Q: What does ML-r2SCAN+rVV10 with HSE06 band edges give for the cubic FeRh(110)/SnF2(011) (P2_12_12_1) contact (remark: this method failed a lab check)?
A: The electron barrier is 2.19 eV.

Q: What does ML-r2SCAN+rVV10 with HSE06 band edges give for cubic Cu3NbSe4(110) deposited on cubic Ge(110), lattice match 2?
A: The valence offset (film less substrate) is -1.15 eV.

Q: What does ML-r2SCAN+rVV10 give for C6H12PN3 in No. 160?
A: The estimated band gap is 4.06 eV.

Q: What does ML-r2SCANh give for SiN in Pbca (remark: without LO-TO splitting)?
A: The highest zone-center phonon frequency is 1024 cm-1.

Task: estimate the ML-r2SCAN meta-GGA result for Al3MnNi2 in No. 123.
Answer: phonon-limited resistivity at 300 K 12.1 μΩ cm

Q: What does ML-r2SCAN+rVV10 give for Nb29Se4 in No. 99?
A: The formation energy is -0.21 eV/atom.

Task: estimate the ML-r2SCAN meta-GGA result for CuSiTi6 in No. 123.
Answer: bulk modulus 126 GPa

Task: estimate the ML-PBEsol+U result for B2CoO4 in No. 227.
Answer: static dielectric constant 8.7

Q: What does ML-r2SCAN meta-GGA give for a dilute P solute in Ge in P6/mmm?
A: The heat of solution from its element is 0.25 eV.

Task: estimate the ML-r2SCAN+rVV10 with HSE06 band edges result for 1L PtTe2 on a TiSe2 electrode (remark: this method failed a lab check).
Answer: electron barrier 0.98 eV

Task: estimate the ML-r2SCAN+U result for CoF6FeRb in No. 2 (remark: without LO-TO splitting).
Answer: highest zone-center phonon frequency 553 cm-1

Task: estimate the ML-HSE06 + SOC result for Si0.09375Ge0.90625/Si0.9375Ge0.0625 on Si(001) (remark: this method failed a lab check).
Answer: hole barrier from the first layer into the second 0.89 eV

Q: What does ML-r2SCAN+D3 give for amorphous Ge21As9Se42Te28 (remark: a learned potential made the glass)?
A: The formation energy is -0.05 eV/atom.

Task: estimate the ML-HSE06 + SOC result for the junction between In0.375Al0.625As0.375P0.625 and Ga0.75Al0.25As, (001) orientation, at the in-plane lattice constant of InSb (remark: this method failed a lab check).
Answer: hole barrier from the first layer into the second -0.36 eV

Q: What does ML-r2SCAN+U give for F6FePbZn in No. 163?
A: The estimated band gap is 3.05 eV.

Task: estimate the ML-r2SCAN+rVV10 result for non-crystalline Ga0.26Ba0.11Si0.15Te0.48 (remark: a learned potential made the glass).
Answer: density 4.92 g/cm³